# Values estimated by a neural network (not first-principles results)

crystal & symmetry & functional & maximum e31,f of a clamped film [C m⁻²] \\
\hline
ZnTi(SO4)3 & R3c & ML-r²SCAN+U and HSE06 & 0.229 \\
Cu3SiO5 & P2_1 & ML-r²SCAN & 0.45 \\
Tb3GaS6 & Cmc2_1 & ML-r²SCAN & 0.161 \\
RaAs2O6 & C2 & ML-r²SCAN and HSE06 & 0.48 \\
BaSrNi2F8 & C2 & ML-r²SCAN & 0.60 \\
KTaB2O6 & Pmn21 & ML-r²SCAN & 0.71 \\
Ag2YGaSe4 & I-4 & ML-r²SCAN+rVV10 and r²SCAN & 0.40 \\
Sr3Y4O9 & R3 & ML-r²SCAN & 0.42 \\
Al3AgSe3S2 & I-42d & ML-r²SCAN+rVV10 and r²SCAN & 0.202 \\
Ca4P2S & I-42d & ML-r²SCAN+rVV10 and r²SCAN & 0.56 \\
Mg4Zn2Te3Se3 & P-4m2 & ML-r²SCAN & 0.129 \\
MnCrSnO6 & P4_2nm & ML-r²SCAN+U and PBEsol+U & 0.308 \\
MnTa3(VO4)6 & P1 & ML-r²SCAN+U and HSE06 & 0.51 \\
Ba2Ti3Cr9Ag9S27 & Cm & ML-r²SCAN & 0.37 \\
Mo2SeO3 & P3m1 & ML-r²SCAN+rVV10 and r²SCAN & 0.285 \\
Zr3H3LiMnO6 & P2_13 & ML-r²SCAN+U+rVV10 and HSE06 & 0.326 \\